1. Ti2AuIn [I4/mmm]: ML-r2SCAN imaginary part of the interband dielectric function at 5 eV 10.3
2. Y4RhAl3 [Pmm2]: ML-r2SCAN imaginary part of the interband dielectric function at 5 eV 6.88
3. Cs4Rh2Au5 [P2/m]: ML-r2SCAN imaginary part of the interband dielectric function at 5 eV 3.67
4. CuCa8 [I4/mmm]: ML-r2SCAN imaginary part of the interband dielectric function at 5 eV 2.39
5. ScZn2Ga [P3m1]: ML-r2SCAN imaginary part of the interband dielectric function at 5 eV 9.2
6. Co6ZnAl5 [Cmmm]: ML-r2SCAN imaginary part of the interband dielectric function at 5 eV 8.17
7. Nb12PdCd3 [Pmmm]: ML-r2SCAN imaginary part of the interband dielectric function at 5 eV 9.0
8. Au2CoTe6 [C2/m]: ML-r2SCAN+rVV10 imaginary part of the interband dielectric function at 5 eV 5.37
9. MgZr2Fe2Ni5Rh3 [P63mc]: ML-r2SCAN imaginary part of the interband dielectric function at 5 eV 8.17
10. TaTiNAs [P-6m2]: ML-r2SCAN imaginary part of the interband dielectric function at 5 eV 9.4
11. Ni5PtF2 [Immm]: ML-r2SCAN imaginary part of the interband dielectric function at 5 eV 3.80
12. InCuGeAs3Ir4 [P3m1]: ML-r2SCAN imaginary part of the interband dielectric function at 5 eV 10.6
13. Sc2NiAuC [P4/mmm]: ML-r2SCAN imaginary part of the interband dielectric function at 5 eV 7.31
14. Sr6Sn4Pd3Rh3Au6 [P3m1]: ML-r2SCAN imaginary part of the interband dielectric function at 5 eV 5.21
15. La3ScAlGaC2 [P-6m2]: ML-r2SCAN imaginary part of the interband dielectric function at 5 eV 7.20
16. Ag2In [Fd-3m]: ML-r2SCAN imaginary part of the interband dielectric function at 5 eV 3.07